Predictions of a model fitted to DFT for real and hypothetical materials (not simulated directly)

Crystal  Symmetry  System  Method  Remark  Transition level above valence band (0/-1) [eV]
CaSb2O6  P-31m, no. 162  Li at the Ca position  ML-DD-RSH-CAM  further charges may be stable  2.48